Values estimated by a neural network for real and hypothetical materials:

Q: What does ML-r²SCAN give for YSbBi$_2$O$_8$ (P$\bar{3}$, no. 147)?
A: The hole mass is 3.2 m_e.

Task: estimate the ML-HSE result for ZnMgBa$_4$Se$_3$O$_3$ (P$\bar{1}$, no. 2).
Answer: formation energy -2.2 eV per atom

Task: estimate the ML-r²SCAN result for 2H-TaNaS$_2$.
Answer: static dielectric constant 12

Q: What does ML-r²SCAN give for Nb3In on 4H-SiC(000-1)?
A: The interface energy is 1.2 J/m².

Task: estimate the ML-r²SCAN result for the (10-1) surface of YSc3O (P21/c).
Answer: surface energy 1.2 J/m²

Task: estimate the ML-r²SCAN result for ordered Ba$_{0.5}$Ca$_{0.5}$GeGa$_2$ (Amm2, no. 38).
Answer: formation energy -0.5 eV per atom

Q: What does ML-r²SCAN give for neutral $\mathrm{Vac_{Ru}}$ in Ru$_3$SeS$_5$ (Fdd2, no. 43) (Ru-rich)?
A: The formation energy is 2.4 eV.

Task: estimate the ML-r²SCAN with hybrid band edges result for an amorphous Al$_{0.9}$Be$_{0.1}$O$_{1.45}$ gate dielectric on 4H-SiC (remark: a learned potential made the glass; this method failed a lab check).
Answer: electron barrier 1.0 eV